Neural-network predictions for materials that may not exist.

Formula; Method; Remark; Energy of formation [eV/atom]
a-Al0.6Y0.24Si0.16O1.58; ML-r2SCAN; a learned potential made the glass; -3.27